Surrogate-model predictions

Crystal & Symmetry & Case & Method & Result \\
\hline
zinc-blende GaAs & F-43m & first-neighbour pair formed by Nb substituting for Ga and Be substituting for Ga & estimated HSE06 & pair binding energy (Be_Ga(-1) + Nb_Ga(+2) → Be_Ga–Nb_Ga(+1)) 0.51 eV \\
diamond cubic Si & Fd3̄m & substitutional Ag atom neighboring the vanadium interstitial & ML-predicted HSE06 hybrid DFT & binding energy E_b (neutral pair from neutral constituents, > 0 is attractive) 2.04 eV \\
quartz-type GeO2 & - & Ga on O's site next to interstitial Na & estimated HSE06 & pair binding energy (Ga_O(-1) + Na_i(-1) → Ga_O–Na_i(-2)) 0.86 eV \\
2H-WS2 & - & complex of the Ti_W substitutional defect and one Zr atom in place of a host W atom at nearest-neighbour separation & estimated HSE06 & binding energy (positive if they attract) (Fermi level at the valence band's top) 0.17 eV \\
beta-Si3N4 & - & Ga on Si's site next to Ge on Si's site & ML-HSE06 & neutral-state association energy -0.02 eV \\
α-Al2O3 & - & Ba on Al's site next to C on Al's site & surrogate HSE06 & binding energy (positive if they attract) (Fermi level at the conduction band's bottom) 1.52 eV \\
wurtzite GaN & P63mc & complex of a W_Ga substitution and an extra, interstitial Ni atom & ML-HSE06 & binding energy (positive if they attract) (W_Ga(0) + Ni_i(0) + e⁻ → W_Ga–Ni_i(-1)) 0.74 eV \\
periclase (magnesium oxide) & - & O-site vacancy next to the vanadium interstitial & surrogate HSE & binding energy Eb (> 0 is attractive) for Fermi level in the middle of the gap 0.75 eV \\
molybdenite (MoS2) & P63/mmc & complex of substitutional Na on the Mo site and the Mo monovacancy at nearest-neighbour separation & ML-estimated HSE06 & binding energy (positive if they attract) (Fermi level at the valence band's top) 2.46 eV \\
h-BN & - & Ga at a B site next to a Fe interstitial & ML-predicted HSE06 & binding energy (positive if they attract) (Fermi level at the conduction band's bottom) 1.39 eV \\
diamond & - & Al_C-Zn_C complex & ML-predicted HSE06 & binding energy (positive if they attract) (Al_C(0) + Zn_C(0) → Al_C–Zn_C(0)) 3.99 eV \\
zinc-blende CdTe & - & Mg_Cd-Mg_Cd pair & ML-HSE06 & equilibrium binding energy at the valence band's top 0.05 eV \\
monoclinic HfO2 & - & interstitial Na atom paired with Al on the Hf sublattice at nearest-neighbour distance & surrogate HSE06 & binding energy for Al_Hf(0) + Na_i(+1) → Al_Hf–Na_i(+1) 0.84 eV \\
wurtzite ZnO & - & single Cd atom replacing Zn next to the Na_Zn substitutional defect & ML-predicted HSE06 & reaction energy gain for Cd_Zn(+1) + Na_Zn(-1) → Cd_Zn–Na_Zn(0) 0.57 eV \\
HfSiO4 & I41/amd & Ge_Hf substitutional defect adjacent to one Ti atom in place of a host Si atom & ML-predicted HSE06 & fixed-charge binding energy for Ge_Hf(-2) + Ti_Si(-1) → Ge_Hf–Ti_Si(-3) -0.05 eV \\
tetragonal rutile SnO2 & - & Ni on the Sn sublattice as a nearest neighbour of the Sb_Sn substitutional defect & ML-predicted HSE06 & pair binding energy for a Fermi level at mid-gap 0.5 eV \\